ML estimates for known or invented materials (not first-principles results)

Task: estimate the ML-r²SCAN result for the orthorhombic Zn3Ca2Ge(001) surface (Pmm2).
Answer: surface energy 0.94 J m⁻²

Q: What does an ML model of a dielectric-dependent hybrid + spin-orbit coupling give for the BaTiO3/LaGa0.25Sc0.75O3 interface, strained to CaSnO3 (001) (remark: this method failed a lab check)?
A: The valence-band offset (BaTiO3 minus LaGa0.25Sc0.75O3) is 0.22 eV.

Q: What does ML-r2SCAN with hybrid band edges give for the Ge0.7Si0.3O2/GaN interface (remark: a learned potential made the glass; this method failed a lab check)?
A: The electron injection barrier is 1.60 eV.

Task: estimate the ML-r2SCAN+rVV10 result for the orthorhombic YInSe3(100) surface (Pnma) (from the bulk band edges).
Answer: IP 6.06 eV

Task: estimate the ML-HSE06 + spin-orbit coupling result for the In0.5625Ga0.4375P/Al0.375Ga0.625P0.5Sb0.5 interface, strained to GaAs (001) (remark: this method failed a lab check).
Answer: conduction-band offset (Al0.375Ga0.625P0.5Sb0.5 minus In0.5625Ga0.4375P) 0.12 eV

Task: estimate the ML-r²SCAN result for an amorphous SiO2/HfO2 gate stack with 50% Ce–50% W oxide dipole layer (remark: a learned potential made the glass; this method failed a lab check; the HfO2 is largely crystalline).
Answer: Vt shift -0.474 V

Q: What does ML-r²SCAN give for an isolated Si solute atom in fcc palladium?
A: The heat of solution ΔH_sol from the pure element is -1.83 eV.

Task: estimate the ML-r2SCAN+rVV10 result for Al(111) on NaTaO3(120) (orthorhombic perovskite structure) (remark: this method failed a lab check).
Answer: work of interfacial separation per unit area 0.82 J m⁻²

Q: What does ML-r2SCAN+U give for triclinic RuSc7Ba16O28 (P1)?
A: The bulk modulus is 90 GPa.

Task: estimate the ML model of a dielectric-dependent hybrid + spin-orbit coupling result for KTaO3/La0.5Y0.5ScO3 on LaInO3(001) (remark: this method failed a lab check).
Answer: valence-band offset (KTaO3 minus La0.5Y0.5ScO3) 0.12 eV

Q: What does ML-r2SCAN+rVV10 give for Ba3SiO (P63/m)?
A: The bulk modulus is 32.8 GPa.

Task: estimate the ML-r2SCAN+rVV10 result for C22H30O4S2Si2 (P-1) (at 300 K).
Answer: isotopically pure κph 1.53 W/m·K

Q: What does ML-r2SCAN+rVV10 give for Nd2Tb4O8(O2) (P2/m) (remark: 4f levels left out)?
A: The estimated energy band gap is 4.02 eV.

Q: What does ML-r²SCAN give for cubic BeZn3Se4 (P-43m)?
A: The static dielectric constant κ is 9.2.

Task: estimate the ML-r2SCAN+rVV10 result for rhombohedral IrLiSe2 (R-3m).
Answer: estimated energy band gap 1.09 eV

Q: What does ML-r²SCAN give for La2Fe2C3 (C2/m)?
A: The bulk modulus is 108 GPa.

Task: estimate the ML-r2SCAN with HSE06 band edges result for a Zn/6H-SiC(000-1) Schottky junction (remark: this method failed a lab check).
Answer: Schottky barrier to the conduction band 2.47 eV

Q: What does ML-r2SCAN with hybrid band edges give for amorphous Sn0.8Al0.2O1.38N0.35 on 4H-SiC (remark: a learned potential made the glass; this method failed a lab check)?
A: The electron injection barrier is -1.51 eV.

Q: What does ML-r²SCAN give for a-Al22.9Ba11.9Si8.1B4.8O17.2N35 (remark: a learned potential made the glass)?
A: The static k value is 11.2.

Q: What does an ML model of a dielectric-dependent hybrid + spin-orbit coupling give for the LaAl0.25In0.75O3/LaGaO3 interface, strained to SrTiO3 (001) (remark: this method failed a lab check)?
A: The valence-band offset (LaAl0.25In0.75O3 minus LaGaO3) is 0.36 eV.

Q: What does ML-r2SCAN+rVV10 give for amorphous zirconium-tellurium-selenium (8 at.% Zr, 4 at.% Te and 88 at.% Se) (remark: a learned potential made the glass)?
A: The E_form is -0.09 eV per atom.

Task: estimate the ML-r2SCAN+rVV10 result for a-Al-Hf-Si-O (cation ratio Al:Hf:Si = 43:32:25) (remark: a learned potential made the glass).
Answer: E-modulus 122 GPa

Task: estimate the ML-r²SCAN result for the rhombohedral Al6Fe3MoGe2(10-11) surface (R-3m).
Answer: workfunction 4.37 eV

Q: What does ML-r2SCAN and r2SCAN+rVV10 give for orthorhombic Zn16Te4Se9O3 (Pmmm)?
A: The optical permittivity ε_opt is 6.84.

Q: What does ML-HSE give for Br on S's site in CdZnS2 (P-4m2) (remark: further charges may be stable)?
A: The acceptor level (-/0) above Ev is 2.77 eV.

Task: estimate the ML-r2SCAN+rVV10 result for Cd2P4Se3Cl2 in bilayer form (remark: this method failed a lab check).
Answer: separation work 0.276 J m⁻²

Q: What does ML-r²SCAN give for the interchange of one Si atom and one Hg atom in orthorhombic HgDy6Si2 (Immm) (charge: 0)?
A: The site-exchange energy for two neighboring atoms is 0.45 eV.

Task: estimate the ML-RPBE result for the (100) surface of ScPTe (Pnma).
Answer: RPBE adsorption energy of S -0.38 eV

Task: estimate the ML-r2SCAN+rVV10 with HSE06 band edges result for GaP(110) (F-43m) deposited on CaCrO4(100) (I41/amd), coincidence cell 2.
Answer: valence-band offset (GaP minus CaCrO4) 3.03 eV

Q: What does an ML model of a dielectric-dependent hybrid + spin-orbit coupling give for PbSnO3/NaTaO3 on LaGa0.5Sc0.5O3(001) (remark: this method failed a lab check)?
A: The valence-band offset (PbSnO3 minus NaTaO3) is 0.71 eV.

Q: What does ML-r2SCAN+rVV10 with HSE06 band edges give for the SrMoO4(112)–Ag(001) interface?
A: The Schottky barrier to the conduction band is 0.98 eV.

Task: estimate the ML-r²SCAN result for tetragonal WZrC2 (P4/mmm).
Answer: Drude plasma frequency 6.70 eV